# Learned estimates of DFT results (not first-principles results)

Within ML-r2SCAN+U, tetragonal K2MnRu2O7 [P-421m, tetragonal] is found to have a hole mass of 6.2 m_e.
Within ML-r2SCAN, tetragonal LiGa(PoO3)2 [I-42d, tetragonal] is found to have a hole mass of 3.4 m_e.